Surrogate-model predictions

With surrogate HSE06, we obtain for P at a Hf site paired with Sn in place of one Hf atom in monoclinic HfO2 a binding energy of the pair in charge state -3 of 0.24 eV.
With estimated HSE06, we obtain for B substituting for Si in the first coordination shell of one Ag atom in place of a host Si atom in 4H-SiC in P63mc (remark: shallow levels aren't counted) a transition level above valence band (0/-1) of 0.72 eV.
With estimated HSE06, we obtain for mobile interstitial F [+1] in θ-Al2O3 a migration barrier of 1.9 eV.
Calculations on Ge replacing a Ga atom next to an extra, interstitial Ga atom in α-GaN with ML-estimated HSE06 (remark: shallow levels aren't counted) yield a +2/0 ionization level above the VBM of 2.9 eV.
With estimated HSE06, we obtain for interstitial C next to interstitial Fe in wurtzite AlN a Fermi-level-dependent binding energy at the valence band's top of -3.36 eV.
With ML-r2SCAN, we obtain for N migration by the vacancy mechanism in GaP in F-43m (zinc-blende, on P's site, paired with a vacancy of P, charge -3) a diffusion barrier of 2.79 eV.
Calculations on N occupying one Si site next to the Si_i defect in c-Si with ML-predicted HSE06 yield a neutral binding energy of 3.06 eV.